According to ML-r2SCAN+SOC, In2PdO4(OH)2 [C2/c] has a linear spin-splitting coefficient of the conduction band of 0.0000 eV Å.